Calculated results with some random noise added

We ran approximate HSE on a strontium substitutional on hafnium complexed with a titanium substitutional on hafnium (Sr_Hf–Ti_Hf) in hafnia (space group No. 29) (remark: the host may rearrange around Sr_Hf–Ti_Hf(+2); the host may rearrange around Sr_Hf–Ti_Hf(+1)) and found that its transition level above valence band (+2/+1) is 0.49 eV. When Cl on O's site next to F on O's site in monoclinic ZrO2 (space group P21/c) is calculated with approximate HSE, the transition level above valence band (+2/+1) is 4.82 eV. When a scandium substitutional on hafnium complexed with a strontium substitutional on hafnium (Sc_Hf–Sr_Hf) in ordered Hf0.5Zr0.5O2 (space group No. 7) (ordered alloy structure) is calculated with approximate HSE, the binding energy (positive if they attract) (Sc_Hf(-1) + Sr_Hf(0) → Sc_Hf–Sr_Hf(-1)) is 0.89 eV. When a nitrogen interstitial (N_i) in 4H-silicon carbide (space group No. 186) is calculated with approximate HSE (remark: N_i can rearrange into a lower defect), the transition level above valence band (+2/+1) is 0.67 eV. We ran approximate HSE on a substitutional platinum atom complexed with a sodium interstitial (Pt_Si–Na_i) in diamond cubic silicon (space group No. 227) and found that its binding energy (positive if they attract) (Pt_Si(-1) + Na_i(+1) → Pt_Si–Na_i(0)) is 0.61 eV. When C on Ge's site next to Si on Ge's site in diamond-cubic Ge (space group Fd-3m) is calculated with approximate HSE, the binding energy (positive if they attract) (Fermi level at the conduction band's bottom) is 0.19 eV. We ran approximate HSE on an aluminum substitutional on magnesium complexed with an aluminum substitutional on magnesium (Al_Mg–Al_Mg) in periclase (magnesium oxide) (remark: at or just beyond a band edge in HSE06) and found that its transition level below conduction band (+2/0) is -0.46 eV. When a fluorine substitutional on oxygen complexed with a hafnium substitutional on aluminum (F_O–Hf_Al) in α-aluminum oxide (space group No. 167) is calculated with approximate HSE, the transition level above valence band (+1/0) is 6.88 eV. We ran approximate HSE on sulfur diffusing interstitially in boron nitride (space group No. 194) (hexagonal, -2 charge state) and found that its migration barrier (within the (0 0 1) plane) is 1.44 eV. We ran approximate HSE on a carbon substitutional on silicon complexed with a fluorine interstitial (C_Si–F_i) in α-quartz silica (space group No. 154) (remark: C_Si–F_i(+1) can rearrange into a lower defect; C_Si–F_i(0) can rearrange into a lower defect; C_Si–F_i can rearrange into a lower defect) and found that its transition level above valence band (+1/0) is 2 eV. When a hafnium substitutional on indium complexed with an indium monovacancy (Hf_In–V_In) in c-indium(III) oxide is calculated with approximate HSE (remark: Hf_In–v_In(+2) can rearrange into a lower defect; the host may rearrange around Hf_In–v_In(+2); the host may rearrange around v_In(+1)), the binding energy (positive if they attract) (Hf_In(+1) + v_In(+1) → Hf_In–v_In(+2)) is -0.17 eV. When Ta migration by the interstitial mechanism in LaAlO3 (space group R-3c) (rhombohedral, charge +5) is calculated with approximate r²SCAN (remark: In r2SCAN a form with the displaced host atom further from the guest, or the host further rearranged, lies up to 0.7 eV below the lowest compact form), the migration barrier (in all three dimensions) is 3.96 eV. We ran approximate HSE on Re on W's site next to a vacancy of S in 2H-WS2 (space group P63/mmc) (remark: the donor level of Re_W is probably too deep) and found that its binding energy (positive if they attract) (Re_W(0) + v_S(-1) → Re_W–v_S(-1)) is 0.84 eV. When Ca on Ga's site next to interstitial H in wurtzite GaN (space group P63mc) is calculated with approximate HSE, the transition level above valence band (+1/0) is -0.01 eV. When a germanium substitutional on yttrium complexed with a germanium substitutional on yttrium (Ge_Y–Ge_Y) in cubic yttria (space group No. 206) is calculated with approximate HSE, the transition level below conduction band (+2/0) is 2.35 eV. We ran approximate HSE on a nitrogen substitutional on oxygen complexed with a titanium substitutional on gallium (N_O–Ti_Ga) in beta-gallium(III) oxide (space group No. 12) (remark: N_O–Ti_Ga(+4) may not be converged) and found that its transition level above valence band (+4/+2) is 0.82 eV.